# Output of a DFT surrogate (not first-principles results)

We ran an ML model of a dielectric-dependent hybrid + SOC on CaSnO3/SrZr0.5Hf0.5O3 on PrScO3(001) (remark: this method failed a lab check) and found that its ΔE_v (CaSnO3 relative to SrZr0.5Hf0.5O3) is -0.21 eV. We ran ML-r2SCAN on a dilute Zr impurity in fcc Cu and found that its enthalpy of solution from the pure element is 0.72 eV. When the (11-22) surface of Zr10Tl3Sb3 (P-62m) is calculated with ML-r2SCAN, the surface energy σ is 1.43 J/m2. We ran ML-r2SCAN with HSE06 band edges on an Y/6H-SiC(0001) Schottky junction (remark: this method failed a lab check) and found that its electron injection barrier is 0.89 eV. We ran ML-r2SCAN+rVV10 on cubic CdF2(111) on top of monoclinic Ga2Se3(010), lattice match 2 (remark: this method failed a lab check) and found that its work of separation per unit area is 0.68 J/m2. When tetragonal Ce3EuO4Cl4 (P4mm) is calculated with ML-r2SCAN+rVV10, the predicted band-gap energy is 0.00 eV. We ran ML-r2SCAN+rVV10 with HSE06 band edges on AgMg(110) on a SiO2(111) (α-cristobalite structure) substrate and found that its electron injection barrier is 3.45 eV. We ran ML-r2SCAN with HSE06 band edges on Se at the Te position in orthorhombic RuTe2 (Pnnm) (under the most favorable growth conditions for the defect) (remark: further charges may be stable) and found that its formation energy (E_F = E_g/2) is 0.21 eV. We ran ML-r2SCAN on an amorphous SiO2–HfO2 dielectric stack incorporating a layer of B–U–O with cation fractions of 50% B and 50% U (remark: a learned potential made the glass; this method failed a lab check; the HfO2 is largely crystalline) and found that its V_t shift is -0.282 V. When triclinic C16H26N2O7 (P1) is calculated with ML-HSE06, the predicted band-gap energy is 5.36 eV. We ran ML-r2SCAN on Ca4Al3Ga4Ni10 (P4/nmm) and found that its ΔE_f is -0.42 eV/atom. When Bi2SnO4 (I4/mmm) is calculated with ML-r2SCAN, the electron-phonon resistivity at 300 K is 49 μΩ cm. We ran an ML model of the study of adsorption in HSE06 (starting from r2SCAN's structures) on the (001) face of triclinic KTiCd5 (P1) and found that its OH adsorption energy (HSE06) is -0.65 eV. We ran ML-r2SCAN on BaIIrF6 (P312) and found that its effective hole mass is 19.0 m_e. We ran ML-HSE06 on rhombohedral SnHg4Ge2O10 (R32) and found that its ε_∞ is 4.08. We ran ML-r2SCAN+D3 on melt-quenched amorphous S-Te-Ge (28 at.% Te and 7 at.% Ge, balance S) (remark: a learned potential made the glass) and found that its formation energy is 0.01 eV/atom. We ran ML-r2SCAN on the (110) surface of Mn3Cu4 (Immm) and found that its work function φ is 4.46 eV. We ran ML-r2SCAN on the (010) surface of Zn2HfZrN4 (Pc) and found that its ionization potential (IP) is 4.50 eV. When the (100) face of cubic BiInF6 (Fm-3m) (from the bulk band edges) is calculated with ML-HSE06, the ionization potential (IP) is 9.36 eV. When tetragonal VPt9Ge2 (P4/mmm) is calculated with ML-r2SCAN, the predicted band-gap energy is 0.00 eV. We ran ML-r2SCAN with hybrid band edges on the a-SiO1.45N0.36/1L-WS2 heterojunction (remark: a learned potential made the glass; this method failed a lab check) and found that its ΔE_c (Si1O1.45N0.36 relative to WS2) is 2.49 eV. We ran ML-r2SCAN on triclinic K4W5O15(TeO3)2 (P-1) and found that its K_0 is 43.8 GPa. We ran ML-r2SCAN on Rb2VCu2SeO8 (Pbcn) and found that its conduction-band effective mass is 7.3 m_e. We ran ML-r2SCAN+rVV10 with HSE06 band edges on NbN(100)/1L-TiS3 (remark: this method failed a lab check) and found that its electron injection barrier is 0.08 eV. When triclinic Ta2BeSb4N2 (P-1) is calculated with ML-HSE06, the predicted band-gap energy is 0.00 eV. We ran ML-r2SCAN with HSE06 band edges on La on Ca's site in SrCaSn (Pnma) (in the growth that favours it most) (remark: further charges may be stable) and found that its formation energy (E_F = E_g/2) is -0.05 eV. When Cd0.75Mg0.25Se/Hg0.4375Cd0.5625S0.6875Te0.3125 on GaSb(001) is calculated with ML-HSE06 + SOC (remark: this method failed a lab check), the ΔE_c (Hg0.4375Cd0.5625S0.6875Te0.3125 relative to Cd0.75Mg0.25Se) is -0.62 eV. When migration of the Zn interstitial in orthorhombic HgZn2Se3 (Imm2) (ion charge: 3, path: the easiest) is calculated with ML-r2SCAN+rVV10 on a learned potential's paths, the migration barrier is 0.62 eV. When a pair of Sb_Sc and Sc_Sb antisite defects in rhombohedral ScSb3Se6 (R-3m) (charge: 0) is calculated with ML-r2SCAN+rVV10, the swap energy ΔE_swap for two nearby atoms is 0.01 eV. When a dilute Bi impurity in hexagonal Hf (P63/mmc) is calculated with ML-r2SCAN, the enthalpy of solution from the pure element is -0.21 eV. When Li on Mg's site in MgH2Se2O8 (P21/c) is calculated with ML-r2SCAN with HSE06 band edges (remark: further charges may be stable), the (0/−1) charge transition level above the VBM is 1.97 eV. We ran ML-DD-RSH-CAM on Sb at the Ge position in olivine Mg2GeO4 (remark: further charges may be stable) and found that its (0/−1) charge transition level above the VBM is 6.14 eV.